Output of a DFT surrogate for known or invented materials (not first-principles results):

Q: What does ML-RPBE give for a (131)-oriented Mo26Zn8N9 surface in Amm2?
A: The adsorption energy of Cl by RPBE is -1.8 eV.

Task: estimate the ML-RPBE result for a (10-12)-oriented Mg5InBi4 surface in P-3m1.
Answer: adsorption energy of H by RPBE 0.2 eV

Q: What does an ML model of the study of adsorption in HSE06 (starting from r²SCAN's structures) give for a (01-12)-oriented Ba2IrGa2 surface in R-3m?
A: The adsorption energy of H2O by HSE06 is -0.7 eV.

Q: What does ML-RPBE give for a (010)-oriented ordered As2Te1.5S1.5 surface in Pmc21?
A: The adsorption energy of H by RPBE is 0.4 eV.

Q: What does ML-RPBE give for a (001)-oriented GaPd surface in P4/mmm?
A: The adsorption energy of H by RPBE is 0.0 eV.

Q: What does ML-DFT-r2SCAN give for the (21-31) surface plane of MoB2 (molybdenum diboride) in P6/mmm?
A: The adsorption energy of Cl by r2SCAN is -1.3 eV.

Task: estimate the ML model of the study of adsorption in HSE06+D4 (starting from r²SCAN's structures) result for the (010) surface of Ca8CuGe3Rh4N8 in P1.
Answer: adsorption energy of H by HSE06+D4 -0.9 eV

Task: estimate the ML-DFT-r2SCAN result for the (10-11) surface of TiRhAl in P63/mmc.
Answer: adsorption energy of OOH by r2SCAN 2.0 eV

Q: What does ML-DFT-r2SCAN give for the (100) surface of Cr in Im-3m?
A: The adsorption energy of H2O by r2SCAN is -0.7 eV.

Q: What does ML-DFT-r2SCAN give for a (11-20)-oriented ZrNiGe2 surface in R3m?
A: The adsorption energy of H by r2SCAN is -0.4 eV.

Task: estimate the ML-DFT-r2SCAN result for a (10-14)-oriented CaTiAs2 surface in R-3m.
Answer: adsorption energy of OOH by r2SCAN 2.9 eV

Task: estimate the ML-DFT-r2SCAN result for the (0001) surface of Mo6Co3In7Ga2 in P6mm.
Answer: adsorption energy of H by r2SCAN -0.6 eV

Task: estimate the ML model of the study of adsorption in HSE06 (starting from r²SCAN+rVV10's structures) result for the (110) surface plane of ZnGeP2 (zinc germanium phosphide) in I-42d.
Answer: adsorption energy of C by HSE06 3.7 eV

Task: estimate the ML-RPBE result for a (101)-oriented BiSb3As20Se16 surface in I4/mmm.
Answer: adsorption energy of Cl by RPBE -0.1 eV

Q: What does ML-RPBE give for a (001)-oriented CaIrAl6 surface in P4/mmm?
A: The adsorption energy of CH3 by RPBE is 0.4 eV.

Q: What does an ML model of the study of adsorption in HSE06 (starting from r²SCAN's structures) give for a (10-10)-oriented Ti3B5O surface in P-3m1?
A: The adsorption energy of F by HSE06 is -2.2 eV.

Q: What does ML-RPBE give for a (001)-oriented Na3SbI surface in C2/m?
A: The adsorption energy of O by RPBE is 0.5 eV.

Task: estimate the ML-RPBE result for a (001)-oriented C15H9ClO2 surface in P-1.
Answer: adsorption energy of H by RPBE 0.5 eV

Task: estimate the ML-RPBE result for the (11-22) surface of Cr4TiSe8 in P31m.
Answer: adsorption energy of H by RPBE 0.2 eV

Task: estimate the ML model of the study of adsorption in HSE06 (starting from r²SCAN+rVV10's structures) result for the (111) surface plane of InN (indium nitride) in Fm-3m.
Answer: adsorption energy of O by HSE06 1.5 eV

Q: What does ML-DFT-r2SCAN give for a (110)-oriented Ta2RuOs surface in Fm-3m?
A: The adsorption energy of O by r2SCAN is -2.3 eV.

Task: estimate the ML model of the study of adsorption in HSE06 (starting from r²SCAN's structures) result for the (01-12) surface plane of ZnSnO3 (zinc metastannate) in R32.
Answer: adsorption energy of OH by HSE06 1.3 eV

Task: estimate the ML-DFT-r2SCAN result for a (211)-oriented NaPd3O4 surface in Pm-3n.
Answer: adsorption energy of H by r2SCAN -1.6 eV

Task: estimate the ML-BEEF-vdW, on RPBE's structures result for a (110)-oriented Cu12Sc4Te13 surface in I-43m.
Answer: adsorption energy of O by BEEF-vdW -0.2 eV